Every entry in this file is a machine-learned estimate of what the listed functional would return, not a calculated or measured result. Some random noise has been added.

For a pair made of interstitial lithium and tungsten on a lattice site in Ge (germanium), we find the ML-HSE06 pairing energy (neutral defects, positive if bound) to be about 1.1 eV.
Next is Be on Si's site next to interstitial C in diamond cubic Si (Fd-3m), where ML-HSE06 puts the Eb (neutral defects, energy released on pairing) at 2.3 eV.
Based on ML-r²SCAN, the relaxed work of separation for In(101) on lithium niobate-structured LiNbO3(11-20) with Cl at a coverage of 1.17 ML trapped beneath the film (remark: not checked against measurements) is estimated at 0.1 J/m^2.
The relaxed separation work that ML-r²SCAN assigns to an interface holding 2.9 atoms/nm² of P between Pt(001) and rock salt-structured KCl(110) (remark: not checked against measurements) is about 0.22 J/m^2.
The table lists the ML-r²SCAN separation energy per unit area (after relaxation, impurity kept on the side that minimizes the energy) for the interface between W(110) and orthorhombic perovskite-structured YAlO3(010) containing N impurities at 3.6e14 cm⁻² (remark: not checked against measurements) as 2.0 J/m^2.
The ML-HSE06 data give the binding energy (neutral pair from neutral constituents, energy released on pairing) for C in an interstitial position next to a Ge vacancy (C_{i}–V_{Ge}) in zinc-blende SiGe (F-43m, ordered arrangement of the alloy atoms) as 3.52 eV.
Here the binding energy of the complex (neutral pair from neutral constituents, energy cost of separating the pair) for Zn on Si's site next to interstitial N in diamond cubic Si (Fd-3m) is given by ML-HSE06 as 1.6 eV.
The predicted association energy for neutral pair from neutral constituents (> 0 is attractive) for the (Pd_Si + B_i) complex in zinc-blende Si0.5Ge0.5 (F-43m, modeled as an ordered alloy), using ML-HSE06, is 3.10 eV.
Within ML-r2SCAN+rVV10, the work of separation after relaxation for an interface holding 0.31 ML of O between Zn(0001) and TiO2(110) (rutile type) (remark: this method failed a lab check: a work of adhesion's change between two substrates) comes to about 1.4 J/m^2.
For the ZrC/Si(110) interface with the Mn_i defect (remark: an idealized interface), ML-r²SCAN gives the best-site segregation energy (interface minus semiconductor interior) as -2.1 eV.
